Estimates, from a fitted model

# ML-estimated modulus of compression [GPa]; ML-estimated room-temperature thermal conductivity [W/(m K)]; ML-estimated thermal expansion coefficient α [10⁻⁶/K]; ML-estimated atomic volume [Å³]
SnSc₆S₈: 72 6.2 11.9 20.6
Na0.9K0.1N5.67: 19.6 2.60 35.2 14.01
SrO₂H₂: 31.8 8.1 14.1 11.96
Zn₂.₉Hg₀.₁N₂: 148 5.4 13.6 11.80
Ca2SeI2O10: 48.7 1.18 21.9 14.85
Nd₁.₉₂Ho₀.₀₈O₃: 136 2.87 10.2 16.24
WSnSe₄ (space group No. 52): 38.4 1.80 12.5 24.2
O₂Mo₃C₀.₅N₀.₅: 259 12.3 7.6 11.44
In2N: 76 19.1 14.3 18.30
ScAsS₃: 31.9 1.99 13.1 22.0
MoNaKH₂O₅: 27.7 1.50 26.0 13.89
K₂ZnC₂O₆: 50.1 1.85 22.6 12.64
RhMo₂CaO₆: 176 4.42 8.6 11.33
Al₆P: 81 34.2 14.0 18.20
Ru3Ge: 262 16.5 9.3 13.72
La₃Si₂N₂: 91 4.06 10.7 21.1
NiS2O7: 49.0 4.27 14.2 11.93
V₅S₆: 101 4.06 13.5 15.41
Ir0.3Al0.7S3: 30.1 3.55 12.9 21.8
Al2Si0.935O4.408F1.71H0.29: 160 7.9 7.4 9.38
MnAsRh₀.₉₉I₀.₀₁: 119 4.18 12.9 15.05
Ru₂YbClO₆: 98 4.94 7.7 13.57
Au₁₂Pd₃Cu₃Ti₂: 166 25.7 14.7 15.65
Zn₀.₇Mn₀.₃Se: 59 3.51 7.9 23.6